Surrogate-model predictions

compound  system  functional  binding energy for all-neutral constituents [eV]
monoclinic HfO2  Ti on Hf's site next to interstitial Mn  ML-predicted HSE06  0.69